Values estimated by a neural network for real and hypothetical materials (not simulated directly)

an ML model of the study of adsorption in HSE06 (starting from r2SCAN's structures) gives SAs2(110) surface (space group Pnnm, no. 58) an O adsorption energy (HSE06) of 1.47 eV. ML-DFT-r2SCAN gives CoNiSe4 (space group Pnma, no. 62) a modulus of rigidity (G) of 44.4 GPa.